# Output of a DFT surrogate for real and hypothetical materials

NaInAs2O7 in P-1 by ML-r²SCAN → effective mass (holes) 6.8 mₑ
Ge0.35Sb0.23Se0.42 glass by ML-r²SCAN with HSE06's shift (remark: a learned potential made the glass; this method failed a lab check) → predicted Tauc band gap 0.62 eV
Ca5Mn2Si6 in P-42m by ML-r²SCAN+rVV10 → G 44.1 GPa
Ge0.19Se0.56S0.25 glass by ML-r²SCAN+rVV10 (remark: a learned potential made the glass) → mass density (ρ) 3.65 g/cm³
CoSi2 (110) [Fm-3m]/TiO2 (110) [P42/mnm] by ML-r²SCAN+rVV10 (remark: this method failed a lab check) → interfacial work of separation 1.09 J/m^2
MoP (10-10) [P-6m2]/Al2O3 (100) [C2/m] Schottky contact by ML-r²SCAN+rVV10 with HSE06 band edges (remark: this method failed a lab check) → φ_Bn 3.93 eV
Ti0.73Ba0.27O1.73 glass by ML-r²SCAN with HSE06's shift (remark: a learned potential made the glass; this method failed a lab check) → predicted Tauc band gap 4.32 eV
Hf0.42Si0.26Ge0.19Zr0.13O2 glass by ML-r²SCAN+rVV10 (remark: a learned potential made the glass) → Young's modulus E 99 GPa